Neural-network predictions for real and hypothetical materials

LaScO₃/K₀.₅Ag₀.₅Ta₀.₂₅Nb₀.₇₅O₃ heterojunction on SrTiO₃(001) / an ML model of a dielectric-dependent hybrid with spin–orbit coupling (remark: this method failed a lab check) / conduction band discontinuity ΔE_c (positive if higher in K₀.₅Ag₀.₅Ta₀.₂₅Nb₀.₇₅O₃): -3.22 eV
Co₃RuS₈ [#148] / ML-DFT (r2SCAN) / ΔH_f: -0.52 eV atom⁻¹